Estimates, from a fitted model

yeah In0.08Pb0.92 has an ML-estimated hardness of 1.16 gigapascals
Fe3Mo2.85Cr0.15C? ML-estimated hardness is 1551 HV.